compound  space group  method  resistivity times mean free path along best axis [×10⁻¹⁶ Ω m²]
Ir$_{4}$Ge  No. 74  ML-r2SCAN meta-GGA  11.3
La6Ir2C  P21/c  ML-r2SCAN meta-GGA  28.7
hexagonal Ag₂PdMo  #194  ML-r2SCAN meta-GGA  8.5
Au6CuZn  P4/mmm  ML-r2SCAN meta-GGA  9.4